Learned estimates of DFT results (not first-principles results).

ML-r2SCAN gives a-W$_{0.63}$Ba$_{0.27}$Al$_{0.1}$O$_{1.253}$N$_{0.705}$ (remark: a learned potential made the glass) a static relative permittivity of 13.1. ML-r2SCAN+rVV10 predicts that a-W$_{34}$Sn$_{20}$S$_{33}$Te$_{13}$ (remark: a learned potential made the glass) has a mass density (ρ) of 8.38 g cm⁻³. ML-r2SCAN+rVV10 gives Ta$_8$CuBi$_4$Pd$_2$ (space group Pmc2$_1$, no. 26) a predicted band gap of 0.00 eV. ML-r2SCAN predicts that Ba$_{24}$Pt$_{14}$Rh$_3$Au$_4$ (space group P$\bar{4}$, no. 81) has a Drude plasma energy ħΩ_p of 1.89 eV. ML-HSE06 gives Ca$_3$CoNbO$_5$ (space group Cm, no. 8) a low-frequency dielectric constant of 18.0. ML-HSE06 predicts that a-Sb$_{17}$Te$_{19}$Se$_{64}$ (remark: a learned potential made the glass) has a predicted energy gap excluding band tails of 1.42 eV. ML-r2SCAN+rVV10 gives monolayer SnS on CoSi2(110) a work of separation without relaxation of 1.46 J/m2. ML-r2SCAN gives K$_2$BiNbO$_6$ (space group Fm$\bar{3}$m, no. 225) a predicted band gap of 1.16 eV.